Estimates, from a fitted model

For each compound: ML-estimated forbidden gap [eV]; ML-estimated Debye temperature [K]; ML-estimated formation enthalpy per atom [eV/atom]; ML-estimated melting point [kelvin]
Rb₂CdClWBr₇: 1.81 126 -1.27 706
Nb₃S₇F: 1.09 291 -1.27 1348
K₂CaSe₂(H₂O)₂: 3.71 236 -1.37 715
CaCuSeF: 2.92 303 -2.21 1466
Cu2MnSn0.19Ge0.81Se4: 1.46 234 -0.43 1027
SrScBrO₂: 5.07 336 -3.32 1896
Nd₂Mo₂O₉: 3.41 362 -2.83 1691
CrSe₃: 0.51 228 -0.49 997
AlP0.4Sb0.6: 1.72 351 -0.45 1497
Ba0.81Ca0.19F2: 10.28 306 -4.19 1466
PbZr₀.₀₉Ti₀.₉₁O₃: 3.71 313 -2.54 1393
Pb₀.₉₅Cd₀.₀₅I₂: 2.47 102 -0.60 669
Cs₆La₂Bi₃Se₃Cl₁₅: 2.28 151 -1.81 956
BaLaPO: 1.48 253 -2.42 1946
SnS₁.₈Se₀.₂: 1.94 230 -0.52 1006
Ba3SnGe2S8 (Pnma): 2.47 221 -1.37 1307
Ba₃Bi₆PbS₁₃: 1.02 197 -0.88 1201
Ba₂Sb₂O₇: 3.83 439 -2.40 1830
CsSn0.75Ge0.25Br3: 1.90 135 -1.35 718
In₂Li₂Nd₂S₃Cl₈: 3.21 228 -1.90 880
Eu₃Br₂ClO₇: 2.58 236 -2.21 1065
Sr2GdNbO6: 3.98 427 -3.37 2462
Rb₄NaIO₆: 3.16 258 -1.45 1064
Mg₃Sb₀.₉₇Bi₁.₀₃: 0.15 200 -0.42 1143